Surrogate-model predictions

| Compound | Functional | Remark | Work of separation [J/m²] |
|---|---|---|---|
| P4/mmm TaRu(111) on Pnma BaH2(100) | estimated r2SCAN+rVV10 | this method failed a lab check: work of separation | 2.54 |
| HfB12 (111) [Fm-3m]/ScB2 (0001) [P6/mmm] interface | estimated r2SCAN+rVV10 | - | 7.3 |
| YbHg (111) [Pm-3m]/Os (10-11) [P63/mmc] interface | estimated r2SCAN+rVV10 | - | 3.04 |
| P63/mmc Nb2GaC(0001) on P63mc CuI(10-10) | estimated r2SCAN+rVV10 | this method failed a lab check: work of separation | 2.2 |
| YMg (110) [Pm-3m]/GeSe (001) [Pnma] interface | estimated r2SCAN+rVV10 | this method failed a lab check: work of separation | 1.72 |
| Ca2Nb2O7 (110) [Fd-3m]/ScTaO4 (110) [P2/c] interface | estimated r2SCAN+rVV10 | - | 1.08 |
| Sr (0001) [P63/mmc]/LaZn (110) [Pm-3m] interface | estimated r2SCAN+rVV10 | - | 1.1 |
| Sr3Sn2O7 (100) [Cmcm]/Mg2Sn (111) [Fm-3m] interface | estimated r2SCAN+rVV10 | - | 1.17 |